Estimated by a model fitted to DFT

compound  theory  remark  work of separation [J/m²]
UO2F2(0001) on SiO2(001) [P41212]  surrogate r²SCAN+rVV10  -  1.2
LaCd(110) on SrPd5(0001)  surrogate r²SCAN+rVV10  -  3.7
V(110)–MgF2(101) interface  surrogate r²SCAN+rVV10  this method failed a lab check: a work of adhesion's change between two substrates  0.9
Li2Te(111) on rhombohedral MoS2(0001)  surrogate r²SCAN+rVV10  -  0.2
monoclinic MoO2(010) on MgTi2O5(001)  surrogate r²SCAN+rVV10  this method failed a lab check: work of separation  0.9
SnO2(110) on ScNiBi(110)  surrogate r²SCAN+rVV10  -  1.7
Pmmn TaNi3(100) on P21/m TaS3(10-1)  surrogate r²SCAN+rVV10  -  1.5
Hf(0001)–Li2O(111) interface  surrogate r²SCAN+rVV10  this method failed a lab check: a work of adhesion's change between two substrates  0.9
Fm-3m YSb(100) on Fd-3m LiGa(111)  surrogate r²SCAN+rVV10  -  0.7
Nb21S8(100) on AgCd2GaS4(010)  surrogate r²SCAN+rVV10  this method failed a lab check: work of separation  1.9
Cr3Si(111) on Er(0001)  surrogate r²SCAN+rVV10  -  3.9
AuSn4(010) on ZrRh3(111)  surrogate r²SCAN+rVV10  -  2.9
cubic TaN(100) on TbN(100)  surrogate r²SCAN+rVV10  this method failed a lab check: work of separation  2.2
Re(0001)–WO2(111) interface  surrogate r²SCAN+rVV10  this method has passed no lab check, and failed one on pairs that react  2.8
FeRh(100) on Cu6Sn5(100)  surrogate r²SCAN+rVV10  -  3
P-31m Ta2N(10-10) on Pnma Sr2Sn(100)  surrogate r²SCAN+rVV10  this method failed a lab check: work of separation  1.9
CoB(001) on Ti2AlN(0001)  surrogate r²SCAN+rVV10  -  6.4
Pm-3m HfIr3(111) on Fd-3m ScNi2(111)  surrogate r²SCAN+rVV10  -  4.8
Hf2Ge(112) on CaCN2(01-12)  surrogate r²SCAN+rVV10  this method failed a lab check: work of separation  1.4
HfSi(001) on AlF3(11-20)  surrogate r²SCAN+rVV10  this method failed a lab check: work of separation  0.7
Cmcm YGe3(021) on Cmcm Sr2Ta2O7(010)  surrogate r²SCAN+rVV10  this method failed a lab check: work of separation  0.5
VP(10-10) on TiTc(110)  surrogate r²SCAN+rVV10  -  4
Pmmn RuB2(100) on I4/mmm Gd2BiO2(103)  surrogate r²SCAN+rVV10  -  2
Nb3Te(110) on orthorhombic BiVO4(010)  surrogate r²SCAN+rVV10  this method failed a lab check: work of separation  2.7